A fitted model's guesses for real and hypothetical materials (not simulated directly)

| Compound | Symmetry | Case | Theory | Remark | Result |
|---|---|---|---|---|---|
| orthorhombic zirconium molybdate phosphate | Pbcn | Zr$_{\mathrm{Mo}}$, in the growth that favours it most | ML-r2SCAN with HSE06 band edges | further charges may be stable | formation energy with Fermi level in mid gap 3.8 eV |
| tetragonal ordered Mg$_{0.25}$Hg$_{0.75}$Se | I$\bar{4}$2m | V$_{\mathrm{Hg}}$, in the growth that favours it most | ML-r2SCAN with HSE06 band edges | further charges may be stable | formation energy with Fermi level in mid gap 1.5 eV |
| tetragonal Sr$_4$Bi$_2$O | I4mm | O$_{\mathrm{Bi}}$, in the growth that favours it most | ML-r2SCAN+rVV10 with HSE06 band edges | further charges may be stable | formation energy with Fermi level in mid gap 1.7 eV |
| hexagonal K$_6$Na$_3$GaSb$_4$ | P6$_3$/mmc | Cr$_{\mathrm{Na}}$, in the growth that favours it most | ML-r2SCAN+rVV10 with HSE06 band edges | further charges may be stable | formation energy with Fermi level in mid gap 1.1 eV |
| In7SiIrO8 | F-43m | In vacancy, in the growth that favours it most | ML-r2SCAN with HSE06 band edges | further charges may be stable | formation energy with Fermi level in mid gap 3.5 eV |
| tetragonal ordered Mg$_{0.4}$Cd$_{0.6}$Te$_{0.2}$S$_{0.8}$ | I$\bar{4}$m2 | Tl$_{\mathrm{Cd}}$ | an ML model of the study of a defect (r2SCAN+rVV10, against HSE06's band edges, with one trapped carrier's self-interaction removed) | further charges may be stable | defect's formation energy in mid-gap, under the growth that favours it 0.7 eV |
| cubic magnesium selenide | Fm$\bar{3}$m | In$_{\mathrm{Mg}}$ | an ML model of the study of a defect (r2SCAN, against HSE06's band edges, with one trapped carrier's self-interaction removed) | further charges may be stable | defect's formation energy in mid-gap, under the growth that favours it 0.4 eV |
| trigonal SrMg$_2$S$_3$ | P$\bar{3}$m1 | N$_{\mathrm{S}}$, in the growth that favours it most | ML-r2SCAN with HSE06 band edges | further charges may be stable | formation energy with Fermi level in mid gap 1.7 eV |
| orthorhombic Tl$_2$CuVSe$_4$ | Pmn2$_1$ | H$_{\mathrm{i}}$ | an ML model of the study of a defect (r2SCAN+rVV10, against HSE06's band edges) | further charges may be stable | defect's formation energy in mid-gap, under the growth that favours it 1.2 eV |
| orthorhombic ScAl$_3$P$_4$ | Amm2 | Mn$_{\mathrm{Al}}$ | an ML model of the study of a defect (r2SCAN, against HSE06's band edges) | further charges may be stable | defect's formation energy in mid-gap, under the growth that favours it 0.8 eV |
| tetragonal BeMgSi$_2$P$_4$ | I$\bar{4}$ | Si$_{\mathrm{Be}}$, in the growth that favours it most | ML-r2SCAN with HSE06 band edges | further charges may be stable | formation energy with Fermi level in mid gap 0.5 eV |
| triclinic scandium(III) sulfide | P$\bar{1}$ | V$_{\mathrm{S}}$, in the growth that favours it most | ML-r2SCAN with HSE06 band edges | further charges may be stable | formation energy with Fermi level in mid gap 1.0 eV |
| rhombohedral CrHfTiO$_7$ | R$\bar{3}$ | P$_{\mathrm{Cr}}$ | an ML model of the study of a defect (r2SCAN, against HSE06's band edges) | further charges may be stable | defect's formation energy in mid-gap, under the growth that favours it 1.5 eV |
| Ag2ZnGeS4 | I-4 | Al on Zn's site | an ML model of the study of a defect (r2SCAN, against HSE06's band edges, with one trapped carrier's self-interaction removed) | further charges may be stable | defect's formation energy in mid-gap, under the growth that favours it 0.2 eV |
| rhombohedral lithium hexafluoroarsenate | R$\bar{3}$ | V$_{\mathrm{F}}$, in the growth that favours it most | ML-r2SCAN with HSE06 band edges | further charges may be stable | formation energy with Fermi level in mid gap 1.0 eV |
| tetragonal K$_2$SeBr$_4$ | I4/mmm | Zn$_{\mathrm{i}}$ | an ML model of the study of a defect (r2SCAN+rVV10, against HSE06's band edges) | further charges may be stable | defect's formation energy in mid-gap, under the growth that favours it 2.0 eV |